These calculated values have been blurred a little, so none is exact

At the approximate HSE level, the vacancy-B pair (V$_{\mathrm{N}}$–B$_{\mathrm{Al}}$) in wurtzite aluminum nitride (remark: B_Al–v_N can rearrange into a lower defect) shows a binding energy of the complex ((B$_{\mathrm{Al}}$-V$_{\mathrm{N}}$)$^{+2}$ formed from B$_{\mathrm{Al}}^{0}$ + V$_{\mathrm{N}}^{+2}$, positive = bound) of 1.74 eV.
According to approximate HSE, the Zr-Al pair (Zr$_{\mathrm{Hf}}$–Al$_{\mathrm{Hf}}$) in monoclinic hafnia (P2$_{1}$/c, no. 14) has a (0/-1) level relative to the valence band maximum of 0.64 eV.
According to approximate HSE, the In-Be pair (In$_{\mathrm{Ga}}$–Be$_{\mathrm{Ga}}$) in wurtzite gallium(III) nitride has a binding energy of the complex (neutral pair from neutral constituents, positive = bound) of 0.04 eV.
According to approximate HSE, the Zn-C pair (Zn$_{\mathrm{Al}}$–C$_{\mathrm{O}}$) in corundum (aluminum oxide) (remark: C_O–Zn_Al(+5) may not be converged; C_O–Zn_Al(+3) has rearranged away from the named sites; the host may rearrange around C_O–Zn_Al(+5)) has a (+5/+3) level relative to the valence band maximum of 1.38 eV.
According to approximate HSE, the vacancy-La pair (V$_{\mathrm{O}}$–La$_{\mathrm{Zr}}$) in monoclinic zirconium dioxide (P2$_{1}$/c, no. 14) has a binding energy of the complex ((La$_{\mathrm{Zr}}$-V$_{\mathrm{O}}$)$^{+2}$ formed from La$_{\mathrm{Zr}}^{0}$ + V$_{\mathrm{O}}^{+2}$, positive = bound) of 0.18 eV.
At the approximate HSE level, the N-Li pair (N$_{\mathrm{O}}$–Li$_{\mathrm{Ga}}$) in beta-gallium(III) oxide (C2/m, no. 12) shows a binding energy of the complex ((Li$_{\mathrm{Ga}}$-N$_{\mathrm{O}}$)$^{-3}$ formed from Li$_{\mathrm{Ga}}^{-2}$ + N$_{\mathrm{O}}^{-1}$, positive = bound) of -1.68 eV.
At the approximate r²SCAN level, Pt$_{\mathrm{i}}$ migration in ordered ferroelectric Hf$_{0.5}$Zr$_{0.5}$O$_{2}$ (Pc, no. 7) (q = 0) shows a migration barrier height along [1 0 0] of 0.66 eV.
According to approximate HSE, the N-N pair (N$_{\mathrm{i}}$–N$_{\mathrm{C}}$) in 4H-silicon carbide (P6$_{3}$mc, no. 186) has a (+1/0) level relative to the valence band maximum of 0.31 eV.